Rough figures, taken from calculations and perturbed at random.

Based on approximate r²SCAN+rVV10 with HSE06 band edges, the E_c(YOF) - E_c(CuPN2) for the rhombohedral YOF(0001)/chalcopyrite-type CuPN2(110) heterojunction is estimated at about 1.1 eV.
For S on O's site next to interstitial F in monoclinic HfO2 (P21/c) (remark: S_O–F_i(+6) can rearrange into a lower defect; S_O–F_i(+6) may not be converged; S_O–F_i can rearrange into a lower defect; the host may rearrange around S_O(+6); S_O(+6) may not be converged; the host may rearrange around F_i(0); F_i can rearrange into a lower defect), the approximate PBE0 pair binding energy for (S_O-F_i)•••••• from S_O•••••• + F_i× (positive = bound) is about 2.00 eV.
Within approximate r2SCAN, the pair binding energy for (O_As-Te_As)× from O_As′ + Te_As• (positive = bound) for the O_As–Te_As pair in cubic AlAs (remark: the host may rearrange around O_As–Te_As(0)) comes to about 1.00 eV.
For a system consisting of P42/nmc ZrO2(101) on P-3m1 Ge2Sb2Te5(0001), the approximate r²SCAN+rVV10 with HSE06 band edges E_v(ZrO2) - E_v(Ge2Sb2Te5) is -3.26 eV.
In approximate HSE06, the dopant energy at the interface relative to that in bulk In0.5Al0.5As associated with Zn in place of Al, Ga or In at the interface of In0.5Al0.5As on In0.5Ga0.5As(001) (1.44×10¹⁴ per cm²) is about -0.2 eV.
